# ML estimates for possibly hypothetical materials (not first-principles results)

With ML-r2SCAN+rVV10, we obtain for Pb5Cd3Se8 (R-3m) a predicted band gap of 0.29 eV.
Calculations on Sr<sub>3</sub>IrO<sub>6</sub> (P2<sub>1</sub>/c, #14) with ML-DFT-r2SCAN (remark: without LO-TO splitting) yield a top optical phonon of 724 cm⁻¹.
Calculations on Pr(CO<sub>3</sub>)F (P-62m, #189) with ML-r2SCAN+rVV10 (remark: 4f levels left out) yield a predicted band gap of 5.44 eV.
With ML-DFT-r2SCAN, we obtain for Ni17P8 (Fm-3m) a predicted band gap of 0.00 eV.